Within ML-r2SCAN with HSE06 band edges, PdSn3 on Ge(111) (remark: this method failed a lab check) is found to have an n-type SBH of 0.7 eV. Within ML-r2SCAN with HSE06 band edges, NbO/BAs (001) (remark: this method failed a lab check) is found to have an n-type SBH of 1.5 eV. Within ML-r2SCAN with HSE06 band edges, Ta$_{2}$AlC/Ga$_{2}$AsSb (110) (remark: this method failed a lab check) is found to have an n-type SBH of -0.1 eV. Within ML-r2SCAN with HSE06 band edges, Ni$_{2}$In$_{3}$/GaAs (110) (remark: this method failed a lab check) is found to have an n-type SBH of 0.7 eV. Within ML-r2SCAN with HSE06 band edges, CrP$_{2}$/Si (100) (remark: this method failed a lab check) is found to have an n-type SBH of 0.5 eV. Rh$_{2}$P/3C-SiC (110) was studied in ML-r2SCAN with HSE06 band edges (remark: this method failed a lab check), where its n-type SBH equals 0.6 eV. Within ML-r2SCAN with HSE06 band edges, YRh on GaN(0001) (remark: this method failed a lab check) is found to have an n-type SBH of 0.8 eV. PdSn$_{4}$/SiGe (110) was studied in ML-r2SCAN with HSE06 band edges (remark: this method failed a lab check), where its n-type SBH equals 0.8 eV. CuAl$_{2}$/Ge (100) was studied in ML-r2SCAN with HSE06 band edges (remark: this method failed a lab check), where its n-type SBH equals 0.6 eV. CoSi/6H-SiC (0001) was studied in ML-r2SCAN with HSE06 band edges (remark: this method failed a lab check), where its n-type SBH equals 1.1 eV. Within ML-r2SCAN with HSE06 band edges, ZrNi2Si2 on ZnS(001) (remark: this method failed a lab check) is found to have an n-type SBH of 1.3 eV. MoSi$_{2}$/diamond (111) was studied in ML-r2SCAN with HSE06 band edges (remark: this method failed a lab check), where its n-type SBH equals 4.4 eV. Within ML-r2SCAN with HSE06 band edges, ErGa3 on InAlAs2(001) (remark: this method failed a lab check; 4f levels left out) is found to have an n-type SBH of 0.3 eV. Within ML-r2SCAN with HSE06 band edges, ZrCr$_{2}$/ZnS (110) (remark: this method failed a lab check) is found to have an n-type SBH of 1.0 eV. Within ML-r2SCAN with HSE06 band edges, Nb$_{3}$Sn/BP (001) (remark: this method failed a lab check) is found to have an n-type SBH of 1.0 eV. Within ML-r2SCAN with HSE06 band edges, Pt3Zn on Ga2AsSb(001) (remark: this method failed a lab check) is found to have an n-type SBH of 0.2 eV. Within ML-r2SCAN with HSE06 band edges, LaCu$_{2}$/BAs (001) (remark: this method failed a lab check) is found to have an n-type SBH of 1.1 eV. YH$_{2}$/AlGaAs$_{2}$ (001) was studied in ML-r2SCAN with HSE06 band edges (remark: this method failed a lab check), where its n-type SBH equals 0.6 eV. V$_{3}$Sn/ZnO (0001) was studied in ML-r2SCAN with HSE06 band edges (remark: this method failed a lab check), where its n-type SBH equals -0.7 eV. Yb/β-Ga$_{2}$O$_{3}$ (001) was studied in ML-r2SCAN with HSE06 band edges (remark: this method failed a lab check), where its n-type SBH equals -0.1 eV. Within ML-r2SCAN with HSE06 band edges, Ni$_{2}$B/InP (110) (remark: this method failed a lab check) is found to have an n-type SBH of 0.3 eV. Within ML-r2SCAN with HSE06 band edges, Y5Ge3 on BeTe(110) (remark: this method failed a lab check) is found to have an n-type SBH of 1.1 eV. Within ML-r2SCAN with HSE06 band edges, IrTe2 on Si(001), with segregated Ge (remark: this method failed a lab check) is found to have an n-type SBH of 0.6 eV. Within ML-r2SCAN with HSE06 band edges, NbB/α-Ga$_{2}$O$_{3}$ (11$\bar{2}$0) (remark: this method failed a lab check) is found to have an n-type SBH of 0.3 eV.